Crystal  Symmetry  Theory  Predicted bandgap volume deformation potential α_V [eV]
cubic TlYbBr₃  Pm3̄m, no. 221  ML-r²SCAN+rVV10  -0.1
monoclinic C₈H₂₂Br₄N₂Pb  P2₁/c, no. 14  ML-r²SCAN+rVV10  1.1
monoclinic Rb₂H₂P₂O₇  C2/c, no. 15  ML-r2SCAN meta-GGA  -3.9
C11H11NOF2  P-1  ML-r²SCAN+rVV10  0.9
Na3Mg2S2F5  P-1  ML-r2SCAN meta-GGA  -2.0
monoclinic Zn₂Pd(PS₄)₂  C2/m, no. 12  ML-r2SCAN meta-GGA  1.0
Cs2AlP3Se10  P21/c  ML-r2SCAN meta-GGA  0.6
monoclinic Bi₄MnSe₇  C2/m, no. 12  ML-r2SCAN meta-GGA  1.0
monoclinic Sr₄Mg₂Ga₃Sb₃Te₁₅  Pc, no. 7  ML-r²SCAN+rVV10  0.8
LaTiF7  P21  ML-r2SCAN meta-GGA  -1.1
monoclinic AgAsOF₄  P2₁/c, no. 14  ML-r2SCAN meta-GGA  0.9
orthorhombic F₆H₆CuP₅  Pmmn, no. 59  ML-r²SCAN+rVV10  1.7